amorphous Ta48Se30Sb22
functional: ML-r²SCAN+rVV10
remark: a learned potential made the glass
formation energy: -0.28 eV/atom

amorphous In2O3-MgO (molar ratio 94.2:5.8)
functional: ML-r²SCAN+rVV10
remark: a learned potential made the glass
formation energy: -1.80 eV/atom

amorphous Ti32As27Sb25Bi16
functional: ML-r²SCAN+rVV10
remark: a learned potential made the glass
formation energy: -0.24 eV/atom

amorphous In49Si33Sn18 oxide
functional: ML-r²SCAN+rVV10
remark: a learned potential made the glass
formation energy: -2.18 eV/atom

amorphous Ta2O5-WO3 (molar ratio 60:40)
functional: ML-r²SCAN+rVV10
remark: a learned potential made the glass
formation energy: -2.80 eV/atom

amorphous Nb0.7Si0.24Hf0.06O1.54N0.54
functional: ML-r²SCAN+rVV10
remark: a learned potential made the glass
formation energy: -2.45 eV/atom

amorphous SnO2-ZnO-Al2O3-Ga2O3 (molar ratio 50:31:13.7:5.4)
functional: ML-r²SCAN+rVV10
remark: a learned potential made the glass
formation energy: -2.06 eV/atom

amorphous HfO2-SrO-La2O3 (molar ratio 62.1:32.6:5.3)
functional: ML-r²SCAN+rVV10
remark: a learned potential made the glass
formation energy: -3.63 eV/atom